Calculated results with some random noise added

* monoclinic HfO2 (space group P2_1/c), nearest-neighbor Ba_Hf–Nb_Hf pair: approximate DFT-HSE06 (remark: the host may rearrange around Ba_Hf–Nb_Hf(+2); a lower state of Ba_Hf–Nb_Hf(+2) may be missing; the host may rearrange around Ba_Hf(+1); a lower state of Ba_Hf(+1) may be missing) pair binding energy (Ba_Hf[1+] + Nb_Hf[1+] -> (Ba_Hf–Nb_Hf)[2+], isolated defects minus complex) 0.25 eV